Surrogate-model predictions

Crystal & Functional & Remark & Work of separation [J/m²] \\
\hline
rhombohedral CuAlO$_2$(01-12)/matlockite-type PbBrF(001) & ML-r2SCAN+rVV10 & - & 0.4 \\
rhombohedral CdCl$_2$(0001)/rhombohedral InF$_3$(0001) & ML-r2SCAN+rVV10 & - & 0.1 \\
cubic Mo$_3$Ga(111)/orthorhombic LaOS(110) & ML-r2SCAN+rVV10 & this method failed a lab check: work of separation & 2.5 \\
Pmc21 InGaN2(100) [wurtzite (11-20)] on Fddd Ag2SeO4(001) & ML-r2SCAN+rVV10 & - & 1.1 \\
cubic SrMg(110)/cubic BaZrO$_3$(110) & ML-r2SCAN+rVV10 & this method failed a lab check: work of separation & 1.6 \\
bcc Na(100)/cubic TiPtGe(100) & ML-r2SCAN+rVV10 & this method failed a lab check: work of separation & 1.5 \\
Pd(001) on Y2SiO5(001) (X2 oxyorthosilicate structure) & ML-r2SCAN+rVV10 & this method failed a lab check: a work of adhesion's change between two substrates & 1.1 \\
Pt(001) deposited on TiAl-terminated antiperovskite-structured Ti$_3$AlN(001) & ML-r2SCAN+rVV10 & this method has passed no lab check, and failed one on pairs that react & 5.3 \\
orthorhombic LaRh(010)/tetragonal ZnP$_2$(001) & ML-r2SCAN+rVV10 & this method failed a lab check: work of separation & 1.4 \\
tetragonal Cu$_2$S(102)/rhombohedral RbHoO$_2$(10-14) & ML-r2SCAN+rVV10 & - & 0.8 \\
I4/mcm CuAl2(211) on Im-3m Li(110) & ML-r2SCAN+rVV10 & - & 1.8 \\
cubic ZrN(100)/orthorhombic PdGe(111) & ML-r2SCAN+rVV10 & - & 2 \\